Crystal & Space group & Case & Theory & Remark & Result \\
\hline
bilayer In2Se5 & - & - & ML-r2SCAN+rVV10 & this method failed a lab check & work of separation 0.32 J/m² \\
Sc$_7$TaW$_{12}$O$_{48}$ & P1 & - & ML-DFT (r2SCAN) & - & electron effective mass 2.4 electron masses \\
amorphous In31Si14Se15Te40 & - & - & ML-r2SCAN+rVV10 & a learned potential made the glass & formation energy -0.2 eV/atom \\
SnPo$_3$O$_8$ & Ia-3 & - & ML-hybrid DFT (HSE06) & without LO-TO splitting & highest zone-center phonon 730 cm⁻¹ \\
Cr9Ag2Bi4Se6S12 & C2/m & - & ML-DFT (r2SCAN) & - & plasma frequency 1.3 eV \\
AgRe$_2$Al$_3$ & P4/mmm & - & ML-DFT (r2SCAN) & - & shear modulus 82 GPa \\
Mg$_3$CrN$_4$ & Pmn2$_1$ & - & ML-DFT (r2SCAN) & - & hole mass 2.1 m_e \\
a-Zr$_{0.6}$Al$_{0.34}$Mg$_{0.06}$O$_{1.77}$ & - & - & ML-r2SCAN+rVV10 & a learned potential made the glass & density 4.7 g/cm³ \\
NH4Sb4F13 & I-4 & F vacancy, in the growth that favours it most & ML-r2SCAN with HSE06 band edges & further charges may be stable & formation energy with Fermi level in mid gap 0.8 eV \\
Al3SbTe6 & C2/m & - & ML-r2SCAN+rVV10 & - & static dielectric constant 16 \\
Ni$_2$ZnF$_6$ & Pnnm & at 300 K & ML-DFT (r2SCAN) & - & isotopically pure lattice thermal conductivity 8 W/(m K) \\
a-Ga$_3$Ge$_{21}$Te$_{76}$ & - & - & ML-hybrid DFT (HSE06) & a learned potential made the glass & estimated gap without tail states 1.2 eV \\
amorphous Sr61Si33Y6 oxide & - & - & ML-DFT (r2SCAN) & a learned potential made the glass & formation energy -3.2 eV/atom \\
C$_5$H$_{11}$KO$_8$S & P2$_1$ & - & ML-r2SCAN+U & without LO-TO splitting & highest zone-center phonon 3488 cm⁻¹ \\
Nb$_4$Mn$_4$Si$_7$ & I4/mmm & - & ML-DFT (r2SCAN) & without LO-TO splitting & highest zone-center phonon 476 cm⁻¹ \\
Cs$_3$Bi$_2$Ta$_3$O$_{12}$ & C2/m & - & ML-hybrid DFT (HSE06) & - & electronic permittivity 3.6 \\
Pm-3m CoGa(110) on Fm-3m PbSe(111) & - & - & ML-r2SCAN+rVV10 with HSE06 band edges & this method failed a lab check & electron barrier 0.1 eV \\
Ca$_3$Zn$_2$Ga$_4$ & C2/m & - & ML-DFT (r2SCAN) & - & bulk modulus 53 GPa \\
Ca$_2$MgTaO$_6$ & P2$_1$/c & (11-3) face & ML-DFT (r2SCAN) & - & surface energy 1.0 J/m² \\
Sr$_2$Nb$_8$O$_{11}$ & I4/mmm & (001) face & ML-RPBE & - & adsorption energy of N by RPBE -1.3 eV \\
Sc$_2$PtAs & Pmmn & (001) face & an ML model of the study of adsorption in HSE06+D4 (starting from r2SCAN's structures) & - & adsorption energy of O by HSE06+D4 -0.4 eV \\
a-As$_{26}$Ge$_{36}$S$_{26}$Se$_{12}$ & - & - & ML-r2SCAN with HSE06's shift & a learned potential made the glass; this method failed a lab check & estimated Tauc gap 1.0 eV \\
K$_2$BaHfW$_2$O$_9$ & P3m1 & - & ML-hybrid DFT (HSE06) & - & estimated band gap 0.2 eV \\
Cmcm TaB(010) on P63/mmc Al5C3N(0001) & - & - & ML-r2SCAN+rVV10 with HSE06 band edges & this method failed a lab check & electron barrier 0.5 eV \\
ZnPtMoO$_6$ & P4$_2$nm & - & ML-hybrid DFT (HSE06) & - & estimated band gap 1.8 eV \\
FeRh$_6$Tl$_5$ & Cmmm & - & ML-DFT (r2SCAN) & - & shear modulus 50 GPa \\
CuH$_2$ & P-1 & - & ML-DFT (r2SCAN) & - & shear modulus 18 GPa \\
C2/m In$_2$Si$_2$O$_7$(110) with a P6$_3$/mmc WSe$_2$(0001) overlayer & - & - & ML-r2SCAN+rVV10 & this method failed a lab check & work of separation 0.4 J/m² \\
K2ReI6 & P21/c & - & ML-r2SCAN+rVV10 and HSE06 & - & static dielectric constant 7 \\
NiMnLa$_2$O$_6$ & P2$_1$/c & - & ML-r2SCAN+U & - & electron effective mass 1.3 electron masses \\
Co$_6$NiAs & Fm-3m & (331) face & ML-DFT (r2SCAN) & - & surface energy 1.9 J/m² \\
YRh/β-Ga$_2$O$_3$(100) interface & - & - & ML-r2SCAN with HSE06 band edges & this method failed a lab check & electron barrier 0.1 eV \\